Formula; Space group; Case; Functional; Remark; Result
Nd₂O₂(O₂); C2/m; -; ML-r2SCAN; -; total (electronic + ionic) dielectric constant 13.2
V₃Sn/ZnS(110) Schottky contact; -; -; ML-r²SCAN with HSE06 band edges; this method failed a lab check; Schottky barrier height for electrons 1.32 eV
MgTcC₂; P6₃/mmc; -; ML-r2SCAN; -; bulk modulus K 217 GPa
Li₃TmNi₈; R3m; (112̄0) surface plane; ML-r2SCAN; -; specific surface energy 1.81 J/m²
RbBaBiTeO₆; F4̄3m; -; ML-r2SCAN; -; bulk modulus K 125 GPa
Ba₂ZnTeSe₅; Cmc2₁; neutral V_Se defect, Se-rich conditions; ML-r²SCAN+rVV10; -; defect formation enthalpy ΔH_f 0.85 eV
H₅AuO₄; Fm3̄c; -; ML-r2SCAN; without LO-TO splitting; top zone-centre optical mode 3582 cm-1
CaCoSi; P4/nmm; single Co ↔ Si site swap, charge: 0; ML-r²SCAN+rVV10; -; formation energy of a close antisite pair 3.08 eV